Task: estimate the ML-HSE06 result for interstitial O in Ca2AlO3Cl (space group P4/nmm) (remark: further charges may be stable).
Answer: (+/0) CTL above the VBM 0.5 eV

Task: estimate the ML-r2SCAN result for glassy In0.9Sn0.06Al0.04Ox (remark: a learned potential made the glass).
Answer: total dielectric constant (electronic + ionic) 16

Q: What does ML-r2SCAN+rVV10 give for GaLiGe₂Si₅As₂ (space group P2₁/m) (temperature: 300 K)?
A: The isotopically pure lattice thermal conductivity is 5 W m-1 K-1.

Task: estimate the ML-HSE06 + SOC result for the interface of MgSSe (68.75% Se) with AlAsSb (62.5% Sb), strained to InP (001) (remark: this method failed a lab check).
Answer: valence band offset of MgS₀.₃₁₂₅Se₀.₆₈₇₅ with respect to AlAs₀.₃₇₅Sb₀.₆₂₅ -2.2 eV

Q: What does ML-HSE06 give for the (101) surface of C19H11BrN2O3 (space group C2/m) (from the bulk band edges)?
A: The ionization potential (IP) is 6.2 eV.

Q: What does ML-HSE06 give for a Cr-on-Hf substitution (Cr_Hf) in hafnium(IV) oxide (HfO₂) (space group Pnma) (remark: further charges may be stable)?
A: The (0/−) CTL above the VBM is 1.3 eV.

Task: estimate the ML-r2SCAN result for Na3Nb(O2)4 (space group I-42m).
Answer: static dielectric constant 11

Q: What does ML-r2SCAN give for a largely disordered BeZn/Al₂O₃ stack, with 2 O/nm² at the interface (remark: a learned potential made the glass; this method failed a lab check)?
A: The effective metal work function is 3.9 eV.